A fitted model's guesses for known or invented materials (not simulated directly).

| compound | symmetry | case | method | result |
|---|---|---|---|---|
| Cs2La2Ti3SiO12 | Pm-3m | 300 K | ML-r2SCAN+U | isotopically pure lattice thermal conductivity 3.8 W/m-K |
| C14H12N2O | P-1 | 300 K | ML-r2SCAN | isotopically pure lattice thermal conductivity 1.81 W/m-K |
| Al2GaN3O12 | I4/mcm | - | ML-r2SCAN | direction-averaged phonon thermal conductivity of the isotopically pure crystal at 300 K from the Boltzmann transport equation with r2SCAN 2.39 W/m-K |
| Y3Al4SbTe9S4 | P21 | - | ML-r2SCAN+rVV10 | direction-averaged phonon thermal conductivity of the isotopically pure crystal at 300 K from the Boltzmann transport equation with r2SCAN 0.73 W/m-K |
| FeZrF7 | P21 | 300 K | ML-r2SCAN+U | isotopically pure lattice thermal conductivity 1.74 W/m-K |
| Ba2CuInS4 | P21/m | 300 K | ML-r2SCAN | isotopically pure lattice thermal conductivity 0.94 W/m-K |
| IrSb3 | Im-3 | at 300 K | ML-r2SCAN | isotopically pure lattice thermal conductivity 13.9 W/m-K |
| Ge4SiO4Te2S4 | I-4 | 300 K | ML-r2SCAN | isotopically pure lattice thermal conductivity 1.59 W/m-K |
| SbO(AsO4) | P212121 | - | ML-r2SCAN | direction-averaged phonon thermal conductivity of the isotopically pure crystal at 300 K from the Boltzmann transport equation with r2SCAN 6.1 W/m-K |
| MnMo2O6 | Pbcn | 300 K | ML-r2SCAN+U | isotopically pure lattice thermal conductivity 5.3 W/m-K |
| GeAs2O7 | R-3c | 300 K | ML-r2SCAN+rVV10 | isotopically pure lattice thermal conductivity 7.2 W/m-K |
| Ge3(BO3)2 | Pnnm | 300 K | ML-r2SCAN+U | isotopically pure lattice thermal conductivity 2.10 W/m-K |
| TbSc3Fe4O12 | Im-3 | at 300 K | ML-r2SCAN+U | isotopically pure lattice thermal conductivity 3.15 W/m-K |
| RbPrCdS3 | P63mc | at 300 K | ML-r2SCAN | isotopically pure lattice thermal conductivity 1.47 W/m-K |
| CaZnOSe | P63mc | - | ML-r2SCAN+rVV10 | direction-averaged phonon thermal conductivity of the isotopically pure crystal at 300 K from the Boltzmann transport equation with r2SCAN 6.0 W/m-K |
| SrFe2(As2O7)2 | P-1 | 300 K | ML-r2SCAN+U | isotopically pure lattice thermal conductivity 2.20 W/m-K |